Surrogate-model predictions

crystal; functional; remark; result
cubic PtAl(110)/cubic copper niobium selenide (110) interface; ML-predicted r²SCAN+rVV10; this method failed a lab check: work of separation; work of separation per unit area 1.25 J/m²
hexagonal copper(II) sulfide (0001)/tetragonal copper aluminum diselenide (101) interface; ML-predicted r²SCAN+rVV10; this method failed a lab check: work of separation; work of separation per unit area 0.71 J/m²
cubic palladium diarsenide (111)/cubic MgCu2(111) interface; ML-predicted r²SCAN+rVV10; -; work of separation per unit area 2.64 J/m²
interface between platinum(111) and δ-MoN-structured molybdenum mononitride (10−10); ML-predicted r²SCAN+rVV10; this method has passed no lab check, and failed one on pairs that react; interface separation energy 2.66 J/m²
rhombohedral nickel subsulfide (10-11)/cubic silicon(100) interface; ML-predicted r²SCAN+rVV10; this method failed a lab check: work of separation; work of separation per unit area 2.31 J/m²
P63/mmc Zr2InN(0001) on R-3c NaNO3(0001); ML-predicted r²SCAN+rVV10; this method failed a lab check: work of separation; work of separation per unit area 4.1 J/m²
P63/mmc Ti2AlC(0001) on Fd-3m YRh2(100); ML-predicted r²SCAN+rVV10; -; work of separation per unit area 4.21 J/m²
hexagonal Ti2GaN(0001)/rhombohedral LaCuO3(01-12) interface; ML-predicted r²SCAN+rVV10; -; work of separation per unit area 8.51 J/m²